| compound | functional | remark | mass density [g cm⁻³] |
|---|---|---|---|
| HfZrMgON glass (18.7 at.% Hf, 13 at.% Zr, 3.5 at.% Mg, 60.2 at.% O and 4.5 at.% N) | ML-r2SCAN+rVV10 | a learned potential made the glass | 7.60 |